Approximate values from a learned model for real and hypothetical materials.

When amorphous Bi<sub>20.2</sub>Si<sub>9.9</sub>Ti<sub>6.6</sub>O<sub>63.3</sub> is calculated with ML-r²SCAN+rVV10 (remark: a learned potential made the glass), the ΔE<sub>f</sub> is -2.22 eV per atom.
When amorphous As55Ge14Se31 is calculated with ML-r²SCAN+rVV10 (remark: a learned potential made the glass), the ΔE<sub>f</sub> is 0.01 eV per atom.
We ran ML-r²SCAN+rVV10 on amorphous Sb21Ge18Si27S34 (remark: a learned potential made the glass) and found that its ΔE<sub>f</sub> is -0.16 eV per atom.
We ran ML-r²SCAN+rVV10 on amorphous Ge<sub>20.6</sub>Si<sub>6.3</sub>W<sub>4.8</sub>O<sub>68.3</sub> (remark: a learned potential made the glass) and found that its ΔE<sub>f</sub> is -2.03 eV per atom.
When amorphous Zr<sub>16</sub>Ba<sub>11.9</sub>Si<sub>9.3</sub>O<sub>62.7</sub> is calculated with ML-r²SCAN+rVV10 (remark: a learned potential made the glass), the ΔE<sub>f</sub> is -3.41 eV per atom.
When amorphous Hf<sub>16</sub>Zr<sub>8</sub>Ta<sub>8</sub>O<sub>68</sub> is calculated with ML-r²SCAN+rVV10 (remark: a learned potential made the glass), the ΔE<sub>f</sub> is -3.53 eV per atom.
When amorphous Fe70B14Ti16 is calculated with ML-r2SCAN meta-GGA (remark: a learned potential made the glass), the ΔE<sub>f</sub> is -0.01 eV per atom.
We ran ML-r²SCAN+rVV10 on amorphous bismuth-silver-antimony-selenium (11 at.% Bi, 10 at.% Ag, 60 at.% Sb and 19 at.% Se) (remark: a learned potential made the glass) and found that its ΔE<sub>f</sub> is 0.02 eV per atom.
We ran ML-r2SCAN meta-GGA on molybdenum-cobalt glass (65 at.% Mo and 35 at.% Co) (remark: a learned potential made the glass) and found that its ΔE<sub>f</sub> is 0.29 eV per atom.
When amorphous In<sub>24.1</sub>Mg<sub>9</sub>Ga<sub>6.1</sub>W<sub>1.6</sub>O<sub>59.2</sub> is calculated with ML-r²SCAN+rVV10 (remark: a learned potential made the glass), the ΔE<sub>f</sub> is -2.05 eV per atom.
When amorphous Si57Zn43 oxide is calculated with ML-r²SCAN+rVV10 (remark: a learned potential made the glass), the ΔE<sub>f</sub> is -2.48 eV per atom.
We ran ML-r²SCAN+rVV10 on amorphous P<sub>24.2</sub>Ba<sub>7.6</sub>O<sub>68.2</sub> (remark: a learned potential made the glass) and found that its ΔE<sub>f</sub> is -2.57 eV per atom.
We ran ML-r²SCAN+rVV10 on amorphous Si<sub>20.8</sub>B<sub>15.5</sub>Sc<sub>8</sub>O<sub>13.9</sub>N<sub>41.8</sub> (remark: a learned potential made the glass) and found that its ΔE<sub>f</sub> is -1.58 eV per atom.
We ran ML-r²SCAN+rVV10 on amorphous Si41Ti35Li24 oxynitride with 11% N (remark: a learned potential made the glass) and found that its ΔE<sub>f</sub> is -2.80 eV per atom.
When amorphous Ge79Si10Zn7Mo4 oxide is calculated with ML-r²SCAN+rVV10 (remark: a learned potential made the glass), the ΔE<sub>f</sub> is -1.86 eV per atom.
When amorphous Ga<sub>27.5</sub>Al<sub>19.9</sub>O<sub>15.8</sub>N<sub>36.8</sub> is calculated with ML-r²SCAN+rVV10 (remark: a learned potential made the glass), the ΔE<sub>f</sub> is -1.40 eV per atom.